Surrogate-model predictions (not first-principles results):

ML-DFT-r2SCAN run on EuCu in Pnma, (010) surface finished: electron work function = 2.57 eV
ML-r2SCAN+rVV10 run on Pt(001) on B-ended HfB2(0001) (aluminium diboride structure) (remark: this method failed a lab check) finished: W_sep = 5.02 J/m^2
ML-r2SCAN+rVV10 run on rhombohedral Bi3Se4(0001)/antiferroelectric PbZrO3(100) junction (remark: this method failed a lab check) finished: W_sep = 0.41 J/m^2
ML-DFT-r2SCAN run on YIr3B2 in P6/mmm finished: room-temperature resistivity = 50 μΩ·cm
ML-r2SCAN+rVV10 with HSE06 band edges run on C3H10Br3HgN in P21/c, native C interstitial (remark: further charges may be stable) finished: (0/+1) CTL above the VBM = 1.74 eV
ML-r2SCAN+rVV10 run on MoS4 in Pc finished: estimated band gap = 1.23 eV
ML-DFT-r2SCAN run on Mg5NbMn4 in P4/mmm finished: shear modulus G = 35.4 GPa
an ML model of the study of adsorption in HSE06 (starting from r2SCAN's structures) run on gersdorffite (NiAsS) in P213, (100) surface finished: HSE06 adsorption energy of OH = 0.50 eV
ML-DFT-r2SCAN run on CaBAsO in Pmma finished: formation energy per atom = -1.69 eV/atom
ML-DFT-r2SCAN run on Hf in P63/mmc, Ti in dilute solid solution finished: solution energy E_sol (elemental solute reference) = 0.21 eV
ML-r2SCAN+rVV10 with HSE06 band edges run on Ir(100)/monolayer antimonene junction (remark: this method failed a lab check) finished: Schottky barrier Φ_n = 1.00 eV
ML-DFT-r2SCAN run on La2AlVCo11 in P1 finished: plasma frequency ω_p = 2.13 eV
ML-HSE06 + spin-orbit coupling run on In0.5625Al0.4375P–In0.0625Ga0.9375As0.4375P0.5625 heterointerface, (001) orientation, at the in-plane lattice constant of Al0.0625Ga0.9375As (remark: this method failed a lab check) finished: valence band step from In0.0625Ga0.9375As0.4375P0.5625 to In0.5625Al0.4375P = -0.52 eV
ML-DFT-r2SCAN run on crystalline Nb3AlN4 on an a-Al2O3 substrate, interfacial oxygen 7 nm⁻² (remark: a learned potential made the glass; this method failed a lab check) finished: Φ_m,eff = 5.24 eV
ML-DFT-r2SCAN run on Sc9Sn3Cr2 in P-3m1 finished: estimated band gap = 0.00 eV
ML-DFT-r2SCAN run on NaDyO2 in I41/amd finished: shear modulus G = 66 GPa
ML-DFT-r2SCAN run on Cs3BaScBi5O14 in Amm2, (100) surface finished: electron work function = 3.83 eV
ML-r2SCAN+rVV10 run on K(110)–TiAl-terminated antiperovskite-type Ti3AlC(001) interface (remark: this method failed a lab check) finished: W_sep = 0.73 J/m^2
ML-DFT-r2SCAN run on amorphous indium tin germanium zinc oxide (Sn/(In+Sn+Ge+Zn) = 0.32, Ge/(In+Sn+Ge+Zn) = 0.2, Zn/(In+Sn+Ge+Zn) = 0.1) (remark: a learned potential made the glass) finished: zero-frequency dielectric constant = 14.0
an ML model of the study of a defect (r2SCAN, against HSE06's band edges) run on NiHfN2 in I41/amd, O at the N position (remark: further charges may be stable) finished: defect formation energy at mid-gap under the most favorable growth conditions = 0.26 eV
ML-DFT-r2SCAN run on Y3Co2Al5 in P4/mbm finished: plasma frequency ω_p = 2.12 eV
ML-DFT-r2SCAN run on CaSc4C5 in I4/m finished: shear modulus G = 75 GPa
ML-HSE06 + spin-orbit coupling run on GaAs0.875P0.125–Si0.34375Ge0.625Sn0.03125 heterointerface, (001) orientation, at the in-plane lattice constant of Ge (remark: this method failed a lab check) finished: conduction band step from GaAs0.875P0.125 to Si0.34375Ge0.625Sn0.03125 = -0.11 eV
ML-r2SCAN+rVV10 run on Amm2 BaTiO3(100) on Pnma CsPbBr3(010) (remark: this method failed a lab check) finished: W_sep = 0.85 J/m^2